# Approximate values from a learned model

Compound; Symmetry; Functional; Remark; Result
Pd3Mn/a-HfSiO4 gate stack, interfacial oxygen 2 nm⁻²; -; ML-DFT-r2SCAN; a learned potential made the glass; unrelaxed interfacial separation energy per unit area 1.3 J m⁻²
(001) SbAsS4 surface; P-1; ML-RPBE; -; DFT-RPBE adsorption energy E_ads of H 0.9 eV
cubic CsF(100)/α-Cr2O3(01-12) interface; -; ML-r2SCAN+rVV10; this method failed a lab check; ideal work of separation (W_sep) 0.9 J m⁻²
(101) RbLiAlBi surface; P4/nmm; ML-DFT-r2SCAN; -; IP 2.8 eV